ML-r²SCAN gives monoclinic NbVTe<sub>2</sub>Br<sub>6</sub>O<sub>2</sub>F<sub>8</sub> [Pm, no. 6] a shear modulus of 6.4 GPa.